Approximate values: calculated results with some random noise added.

Result for C migration by the interstitial mechanism in Mo (Im-3m, bcc), approximate DFT-r2SCAN level, E_m (3D): 1.23 eV.
When V(Zn)-mediated Cu(Zn) diffusion in zinc sulfide (F-43m, zinc-blende, -2 charge state, unpaired electrons: 1) is treated with approximate DFT-HSE06, the max. E_TS over solute jumps is about 1.21 eV.
The short answer is that the approximate DFT-HSE06 (+/2+) double donor level above the valence band for Cl on O's site next to a vacancy of Al in alpha-Al2O3 (R-3c) (remark: Cl_O–v_Al(+2) can rearrange into a lower defect; Cl_O–v_Al can rearrange into a lower defect) is about 0.82 eV.
For the C-vacancy pair (C(P)–V(P)) in indium phosphide (remark: at or just beyond a band edge in HSE06), approximate DFT-HSE06 gives the (2-/0) transition level below the conduction band as about 0.06 eV.
Entry for O interstitial migration in aluminum nitride (-2 charge state): approximate DFT-r2SCAN energy barrier for migration within the (0 0 1) plane = 0.74 eV.
When interstitial sodium at the interface of GaAs grown on (001)-oriented germanium (1.55×10¹⁴ cm⁻²) is treated with approximate DFT-HSE06, the segregation energy from bulk Ge is -0.05 eV.
Applied to the B-Sb pair (B(Ge)–Sb(Si)) in zinc-blende Si0.5Ge0.5 (compositionally ordered alloy), approximate DFT-HSE06 gives the binding energy (neutral pair from neutral constituents, positive if bound) as 1.56 eV.
